Approximate values from a learned model for materials that may not exist (not first-principles results).

[ML-r²SCAN with HSE06 band edges] cubic zirconium(IV) nitride (Zr3N4) [#220], Cr dopant on a Zr site (Cr_Zr) (remark: further charges may be stable): trap level Et − Ev (0/-) = 0.6 eV